# Surrogate-model predictions for real and hypothetical materials (not simulated directly)

Crystal & Symmetry & Method & Highest plasma frequency [eV] \\
\hline
K$_{3}$Pu$_{2}$ZrS$_{6}$ & C2/m & ML-r²SCAN+rVV10 & 0.87 \\